Estimates for ideal, clean interfaces

{"compound": "P4_2/mnm TiO2(100) on a Pnnm FeSe2(010) substrate", "method": "estimated r²SCAN+rVV10", "work of separation per unit area [J/m2]": 0.89}
{"compound": "Cmcm ZrSi(001) on Ima2 Ca2Ga2O5(010)", "method": "estimated r²SCAN+rVV10", "remark": "this method failed a lab check: work of separation", "work of separation per unit area [J/m2]": 2.24}
{"compound": "Pnma SrSnO3(010) on P63/mmc WSe2(0001)", "method": "estimated r²SCAN+rVV10", "work of separation per unit area [J/m2]": 0.48}
{"compound": "P-3m1 Hf2N2S(0001) on a Fm-3m KF(100) substrate", "method": "estimated r²SCAN+rVV10", "work of separation per unit area [J/m2]": 0.51}
{"compound": "Pm-3m ThTe(110) on a P-3m1 MgCl2(0001) substrate", "method": "estimated r²SCAN+rVV10", "remark": "this method failed a lab check: work of separation", "work of separation per unit area [J/m2]": 0.32}
{"compound": "P6/mmm YbSi2(11-21) on an Ibam SiS2(010) substrate", "method": "estimated r²SCAN+rVV10", "remark": "this method failed a lab check: work of separation", "work of separation per unit area [J/m2]": 0.53}
{"compound": "Immm Nb3B4(001) on a Fm-3m ThP(100) substrate", "method": "estimated r²SCAN+rVV10", "work of separation per unit area [J/m2]": 2.58}
{"compound": "P4/mmm MnGa(001) on a Pm-3m TbMg(100) substrate", "method": "estimated r²SCAN+rVV10", "work of separation per unit area [J/m2]": 3.02}